Surrogate-model predictions

At the ML-HSE06 level, Fe on the Al site next to a H_i interstitial in corundum (Al2O3) shows a pair binding energy at total charge -2 of 0.37 eV.